Task: estimate the ML model of a learned potential result for amorphous Si53Ca31Ta16 oxide.
Answer: density 3.65 g/cm³

Task: estimate the ML model of a learned potential result for non-crystalline gallium-antimony-sulfur (12 at.% Ga, 30 at.% Sb and 58 at.% S).
Answer: density 4.01 g/cm³

Q: What does an ML model of a learned potential give for non-crystalline Si-Y-Mg-O (cation ratio Si:Y:Mg = 60:22:18)?
A: The density is 3.07 g/cm³.

Task: estimate the ML model of a learned potential result for non-crystalline germanium-arsenic-tellurium-selenium (15 at.% Ge, 11 at.% As, 64 at.% Te and 10 at.% Se).
Answer: density 5.21 g/cm³

Q: What does an ML model of a learned potential give for non-crystalline gallium-germanium-selenium-sulfur (34 at.% Ga, 10 at.% Ge, 25 at.% Se and 31 at.% S)?
A: The density is 3.96 g/cm³.

Q: What does an ML model of a learned potential give for non-crystalline Al-Si-Y-O (cation ratio Al:Si:Y = 60:25:15)?
A: The density is 3.12 g/cm³.

Task: estimate the ML model of a learned potential result for non-crystalline Ge17.4Y14.7La6.6O51N10.4.
Answer: density 4.94 g/cm³

Task: estimate the ML model of a learned potential result for non-crystalline La-Ta-Si-O (cation ratio La:Ta:Si = 63:21:16).
Answer: density 6.09 g/cm³